ML-r2SCAN+rVV10 gives AlCoS3 (space group Cmcm) a hole mass parallel to the c-axis of 1.5 m_e.

ML-r²SCAN gives Ce3ZnCrS7 (space group P63) a hole mass parallel to the c-axis of 17 m_e.

ML-r²SCAN predicts that PbHg2O2 (space group R-3m) has a hole mass parallel to the c-axis of 0.5 m_e.

ML-r2SCAN+rVV10 predicts that ULiCsTe3 (space group Cmcm) has a hole mass parallel to the c-axis of 2.8 m_e.

ML-r²SCAN gives CuSi3BiPtSe9 (space group P21) a hole mass parallel to the c-axis of 2.3 m_e.

ML-r2SCAN+U predicts that V2MnMg7O10 (space group C2/m) has a hole mass parallel to the c-axis of 10 m_e.

ML-r2SCAN+rVV10 gives yttrium sesquitelluride (Y2Te3) (space group R-3m) a hole mass parallel to the c-axis of 0.26 m_e.

ML-r²SCAN gives CdBeSe2 (space group I-42d) a hole mass parallel to the c-axis of 0.7 m_e.

ML-r²SCAN gives RaZrS3 (space group Cmc21) a hole mass parallel to the c-axis of 0.6 m_e.

ML-r2SCAN+rVV10 predicts that Mg2PH7I2O2 (space group P212121) has a hole mass parallel to the c-axis of 4 m_e.

ML-r²SCAN predicts that CaRa2FeH8 (space group P-3m1) has a hole mass parallel to the c-axis of 11 m_e.

ML-r2SCAN+rVV10 gives AlAuS2 (space group Ibam) a hole mass parallel to the c-axis of 0.3 m_e.

ML-r2SCAN+rVV10 predicts that WInYCsCl12 (space group P312) has a hole mass parallel to the c-axis of 17 m_e.

ML-r²SCAN predicts that Li2Hf2Te3PtO16 (space group P21) has a hole mass parallel to the c-axis of 7 m_e.

ML-r2SCAN+U gives MnMgF6 (space group R-3) a hole mass parallel to the c-axis of 6 m_e.

ML-r²SCAN gives ordered Mg0.5Hg0.5SO4 (space group C2/m) a hole mass parallel to the c-axis of 2.9 m_e.

ML-r2SCAN+rVV10 gives La7Am7PoRuI24 (space group P-1) a hole mass parallel to the c-axis of 10 m_e.

ML-r²SCAN predicts that gallium orthoniobate (GaNbO4) (space group Pbcn) has a hole mass parallel to the c-axis of 2.2 m_e.

ML-r2SCAN+U gives GdMn2Sn2O8 (space group Pnma) a hole mass parallel to the c-axis of 8 m_e.

ML-r²SCAN predicts that ordered In0.4Ga0.6N (space group Cmc21) has a hole mass parallel to the c-axis of 2.1 m_e.

ML-r2SCAN+rVV10 gives OsAgTcTlCl9 (space group Pmm2) a hole mass parallel to the c-axis of 6 m_e.

ML-r2SCAN+U+rVV10 predicts that CdCs2Br5Cl (space group Fmm2) has a hole mass parallel to the c-axis of 2.6 m_e.

ML-r²SCAN predicts that Li2GaAlF6 (space group Imm2) has a hole mass parallel to the c-axis of 4 m_e.

ML-r²SCAN gives ordered Hg0.5Zn0.5Se (space group Pna21) a hole mass parallel to the c-axis of 1.2 m_e.